Machine-learning estimates, not calculations

ML-estimated HSE06 gives As on N's site next to interstitial Cu in wurtzite GaN [P63mc] a binding energy in the neutral charge state of 0.33 eV.
surrogate HSE06 predicts that a complex of one Si atom in place of a host Ti atom and a vacancy left by a missing Sr atom at nearest-neighbour separation in tetragonal SrTiO3 [I4/mcm] has a binding energy of the complex formed via Si_Ti(0) + v_Sr(0) → Si_Ti–v_Sr(0) of 0.1 eV.
surrogate HSE06 gives the La_Cu-H_i complex in cuprite (Cu2O) a binding energy for E_F pinned at the valence band's top of -0.43 eV.
ML-estimated HSE06 gives Be_int^+2 in CdTe [F-43m] (zinc-blende) a long-range migration barrier of 0.71 eV.
ML-HSE06 predicts that Se at an O site beside an In atom occupying a Hf site in HfO2 [Pca21] has a complex binding energy, In_Hf(+1) + Se_O(+6) → In_Hf–Se_O(+7) of 1.73 eV.
ML-predicted HSE06 gives the 1NN complex of substitutional W on the Al site with Zr at a site normally held by Al in α-Al2O3 an energy gain upon W_Al(+3) + Zr_Al(+1) → W_Al–Zr_Al(+4) of -1.2 eV.
estimated HSE06 gives the Mo_In-Ta_In pair in bixbyite In2O3 [Ia-3] (remark: shallow levels aren't counted) a transition level above valence band (+4/+3) of 1.65 eV.
ML-estimated HSE06 predicts that the Zn_Si-V_Si complex in α-quartz SiO2 (remark: shallow levels aren't counted) has a E(-1/-2) − E_VBM of 3.35 eV.